Estimates for ideal, clean interfaces

{"compound": "film of ThRh₃(110) [Pm3̄m] on Mo₅Si₃(110) [I4/mcm]", "method": "surrogate r2SCAN+rVV10", "work of separation [J/m²]": 4.86}
{"compound": "film of LaPt₂(100) [Fd3̄m] on LaOF(001) [P4/nmm]", "method": "surrogate r2SCAN+rVV10", "remark": "this method failed a lab check: work of separation", "work of separation [J/m²]": 1.49}
{"compound": "film of HoTl(111) [Pm3̄m] on AlGaN₂(110) [Pmc2₁] [wurtzite (10-10)]", "method": "surrogate r2SCAN+rVV10", "remark": "this method failed a lab check: work of separation", "work of separation [J/m²]": 2.2}
{"compound": "film of TiH₂(101) [I4/mmm] on Sr₂Si(100) [Pnma]", "method": "surrogate r2SCAN+rVV10", "remark": "this method failed a lab check: work of separation", "work of separation [J/m²]": 0.78}
{"compound": "film of TiRe(110) [Pm3̄m] on LaPb₃(110) [Pm3̄m]", "method": "surrogate r2SCAN+rVV10", "work of separation [J/m²]": 2.52}
{"compound": "Pb(111) on a HfN(001) substrate", "method": "surrogate r2SCAN+rVV10", "remark": "this method has passed no lab check, and failed one on pairs that react", "work of separation [J/m²]": 1.47}
{"compound": "P6/mmm YGa2(11-20) on Pm-3n Mo3Ge(111)", "method": "surrogate r2SCAN+rVV10", "work of separation [J/m²]": 3.66}
{"compound": "film of ScRh₃(110) [Pm3̄m] on InS(010) [Pnnm]", "method": "surrogate r2SCAN+rVV10", "remark": "this method failed a lab check: work of separation", "work of separation [J/m²]": 2.8}
{"compound": "film of FeCo(110) [Pm3̄m] on Nb₃Se₄(112̄0) [P6₃/m]", "method": "surrogate r2SCAN+rVV10", "work of separation [J/m²]": 1.77}
{"compound": "film of FeNi(001) [P4/mmm] on SrSi₆N₈(110) [Imm2]", "method": "surrogate r2SCAN+rVV10", "remark": "this method failed a lab check: work of separation", "work of separation [J/m²]": 4.04}
{"compound": "film of BaSnO₃(110) [Pm3̄m] on InGaO₃(0001) [P6₃/mmc]", "method": "surrogate r2SCAN+rVV10", "work of separation [J/m²]": 1.91}
{"compound": "film of AuI(001) [P4₂/ncm] on NaCl(100) [Fm3̄m]", "method": "surrogate r2SCAN+rVV10", "work of separation [J/m²]": 0.17}
{"compound": "Hf(0001) on a ZrC(001) substrate", "method": "surrogate r2SCAN+rVV10", "remark": "this method has passed no lab check, and failed one on pairs that react", "work of separation [J/m²]": 3.16}
{"compound": "Fm-3m Ir2P(111) on Pm-3n Mo3Ga(111)", "method": "surrogate r2SCAN+rVV10", "work of separation [J/m²]": 5.12}
{"compound": "film of V(110) [Im3̄m] on BAs(110) [F4̄3m]", "method": "surrogate r2SCAN+rVV10", "remark": "this method failed a lab check: work of separation", "work of separation [J/m²]": 3.68}
{"compound": "film of Co₂AlSi₂(0001) [P3̄m1] on Gd₂BiO₂(001) [I4/mmm]", "method": "surrogate r2SCAN+rVV10", "work of separation [J/m²]": 2.43}
{"compound": "film of La₂BiO₂(101) [I4/mmm] on LaRh₂(100) [Fd3̄m]", "method": "surrogate r2SCAN+rVV10", "work of separation [J/m²]": 2.12}
{"compound": "P63/mmc Pt2Si3(0001) on Fm-3m CdF2(111)", "method": "surrogate r2SCAN+rVV10", "remark": "this method failed a lab check: work of separation", "work of separation [J/m²]": 1.12}
{"compound": "film of ZrTe₂(0001) [P3̄m1] on Na(111) [Im3̄m]", "method": "surrogate r2SCAN+rVV10", "work of separation [J/m²]": 0.87}
{"compound": "Pm-3n Nb3Sn(111) on P63/m Si3N4(0001)", "method": "surrogate r2SCAN+rVV10", "remark": "this method failed a lab check: work of separation", "work of separation [J/m²]": 3.66}
{"compound": "P4/mmm MnPd(001) on I-42d CuGaSe2(110)", "method": "surrogate r2SCAN+rVV10", "remark": "this method failed a lab check: work of separation", "work of separation [J/m²]": 1.78}
{"compound": "film of Ag₂O₃(010) [Fdd2] on CaGe₂O₅(101̄) [P1̄]", "method": "surrogate r2SCAN+rVV10", "work of separation [J/m²]": 2.09}
{"compound": "Li(110) on a TiN(001) substrate", "method": "surrogate r2SCAN+rVV10", "remark": "this method has passed no lab check, and failed one on pairs that react", "work of separation [J/m²]": 1.48}
{"compound": "film of Yb(100) [Fm3̄m] on Sr₄As₂O(001) [I4/mmm]", "method": "surrogate r2SCAN+rVV10", "remark": "this method failed a lab check: work of separation", "work of separation [J/m²]": 0.74}
{"compound": "film of Al(110) [Fm3̄m] on Na(111) [Im3̄m]", "method": "surrogate r2SCAN+rVV10", "work of separation [J/m²]": 0.95}
{"compound": "film of Cu₃NbSe₄(110) [P4̄3m] on HfSiO₄(101) [I4₁/amd]", "method": "surrogate r2SCAN+rVV10", "work of separation [J/m²]": 0.7}
{"compound": "film of MoGe₂(001) [Pnma] on Mo(110) [Im3̄m]", "method": "surrogate r2SCAN+rVV10", "work of separation [J/m²]": 4.14}
{"compound": "film of IrGe₄(0001) [P3₁21] on BaSiO₃(001) [P2₁2₁2₁]", "method": "surrogate r2SCAN+rVV10", "remark": "this method failed a lab check: work of separation", "work of separation [J/m²]": 0.74}
{"compound": "film of GaN(112̄0) [P6₃mc] on Ag₂SO₄(001) [Fddd]", "method": "surrogate r2SCAN+rVV10", "work of separation [J/m²]": 1.05}
{"compound": "film of SrHfO₃(010) [Pnma] on SrZrO₃(010) [Pnma]", "method": "surrogate r2SCAN+rVV10", "work of separation [J/m²]": 3}
{"compound": "film of YB₆(111) [Pm3̄m] on VTc(100) [Pm3̄m]", "method": "surrogate r2SCAN+rVV10", "work of separation [J/m²]": 3.75}
{"compound": "TiAl(101) on an Y-terminated YB₂(112̄1) substrate", "method": "surrogate r2SCAN+rVV10", "remark": "this method has passed no lab check, and failed one on pairs that react", "work of separation [J/m²]": 1.92}